Surrogate-model predictions

Q: What does surrogate HSE06 give for a single C interstitial immediately neighbouring the Co_i defect in silicon?
A: The binding energy (positive if they attract) (between neutral defects) is 1.56 eV.

Task: estimate the ML-predicted HSE06 result for the Ga_Ge-Ga_Ge complex in rutile GeO2 (remark: shallow levels aren't counted).
Answer: 0/-1 charge-state transition energy above the VBM 0.66 eV

Q: What does ML-estimated HSE06 give for Al in place of one Si atom paired with interstitial Co in 4H-SiC?
A: The binding energy for all-neutral constituents is 3.14 eV.

Q: What does surrogate HSE06 give for titanium substituting for hafnium beside cadmium substituting for hafnium in monoclinic HfO2 (space group P21/c)?
A: The Fermi-level-dependent binding energy at the host's own trapped hole's level is 0.11 eV.